Surrogate-model predictions for real and hypothetical materials (not simulated directly):

## InGaAs2(001)–VSn2 interface
ML-r2SCAN with HSE06 band edges results
remark: this method failed a lab check
n-type Schottky barrier: 0.0 eV

## AlGaN2(000-1)–ScSb interface
ML-r2SCAN with HSE06 band edges results
remark: this method failed a lab check
n-type Schottky barrier: 1.5 eV

## InGaP2(110)–La2Sn5 interface
ML-r2SCAN with HSE06 band edges results
remark: this method failed a lab check
n-type Schottky barrier: 0.9 eV

## CdS(000-1)–Ca2In interface
ML-r2SCAN with HSE06 band edges results
remark: this method failed a lab check
n-type Schottky barrier: -0.2 eV

## H-terminated diamond(111)–TiB interface
ML-r2SCAN with HSE06 band edges results
remark: this method failed a lab check
n-type Schottky barrier: 4.7 eV

## YPd3 on GaP(001)
ML-r2SCAN with HSE06 band edges results
remark: this method failed a lab check
n-type Schottky barrier: 1.1 eV

## AlSb(001)–CuS interface
ML-r2SCAN with HSE06 band edges results
remark: this method failed a lab check
n-type Schottky barrier: 1.0 eV

## diamond(110)–PtGe2 interface
ML-r2SCAN with HSE06 band edges results
remark: this method failed a lab check
n-type Schottky barrier: 4.3 eV

## InP(100)–NbSn2 interface
ML-r2SCAN with HSE06 band edges results
remark: this method failed a lab check
n-type Schottky barrier: 0.4 eV

## PtTe2 on O-terminated diamond(001)
ML-r2SCAN with HSE06 band edges results
remark: this method failed a lab check
n-type Schottky barrier: 2.6 eV

## AlGaN2(0001)–Ag interface
ML-r2SCAN with HSE06 band edges results
remark: this method failed a lab check
n-type Schottky barrier: 1.6 eV

## ZnO(0001)–ErAu interface
ML-r2SCAN with HSE06 band edges results
remark: this method failed a lab check; 4f levels left out
n-type Schottky barrier: -0.5 eV

## SiGe(100)–Zn interface
ML-r2SCAN with HSE06 band edges results
remark: this method failed a lab check
n-type Schottky barrier: 0.8 eV

## HfNi2Ga on InGaAs2(001)
ML-r2SCAN with HSE06 band edges results
remark: this method failed a lab check
n-type Schottky barrier: -0.2 eV

## GaAs(110)–Nb3Te interface
ML-r2SCAN with HSE06 band edges results
remark: this method failed a lab check
n-type Schottky barrier: 0.6 eV

## diamond(100)–MgIn interface
ML-r2SCAN with HSE06 band edges results
remark: this method failed a lab check
n-type Schottky barrier: 4.6 eV

## NiBi2 on AlN(0001)
ML-r2SCAN with HSE06 band edges results
remark: this method failed a lab check
n-type Schottky barrier: 2.3 eV

## α-Ga2O3(11-20)–Ag3Sn interface
ML-r2SCAN with HSE06 band edges results
remark: this method failed a lab check
n-type Schottky barrier: 0.8 eV

## 4H-SiC(000-1)–V3Pt interface
ML-r2SCAN with HSE06 band edges results
remark: this method failed a lab check
n-type Schottky barrier: 1.2 eV

## Ga2AsP(001)–RhSn2 interface
ML-r2SCAN with HSE06 band edges results
remark: this method failed a lab check
n-type Schottky barrier: 1.2 eV

## ErAs on diamond(110)
ML-r2SCAN with HSE06 band edges results
remark: this method failed a lab check; 4f levels left out
n-type Schottky barrier: 4.1 eV

## InGaAs2(001)–Co3B interface
ML-r2SCAN with HSE06 band edges results
remark: this method failed a lab check
n-type Schottky barrier: 0.0 eV

## AlN(0001)–Ti2AlC interface
ML-r2SCAN with HSE06 band edges results
remark: this method failed a lab check
n-type Schottky barrier: 3.2 eV

## diamond(100)–LuB2 interface
ML-r2SCAN with HSE06 band edges results
remark: this method failed a lab check
n-type Schottky barrier: 4.2 eV

## Si(100)–MoN interface
ML-r2SCAN with HSE06 band edges results
remark: this method failed a lab check
n-type Schottky barrier: 0.5 eV

## 3C-SiC(110)–Hf2Ga3 interface
ML-r2SCAN with HSE06 band edges results
remark: this method failed a lab check
n-type Schottky barrier: 0.6 eV

## 3C-SiC(100)–AuCu3 interface
ML-r2SCAN with HSE06 band edges results
remark: this method failed a lab check
n-type Schottky barrier: 0.5 eV

## YB12 on N-terminated diamond(110)
ML-r2SCAN with HSE06 band edges results
remark: this method failed a lab check
n-type Schottky barrier: 2.5 eV

## Si(100)–TiAl interface, with segregated Se
ML-r2SCAN with HSE06 band edges results
remark: this method failed a lab check
n-type Schottky barrier: 0.3 eV

## CuS2 on ZnO(000-1)
ML-r2SCAN with HSE06 band edges results
remark: this method failed a lab check
n-type Schottky barrier: 1.2 eV

## SiGe(110)–ScIr interface
ML-r2SCAN with HSE06 band edges results
remark: this method failed a lab check
n-type Schottky barrier: 0.5 eV

## ZnO(000-1)–MgGa2 interface
ML-r2SCAN with HSE06 band edges results
remark: this method failed a lab check
n-type Schottky barrier: -0.2 eV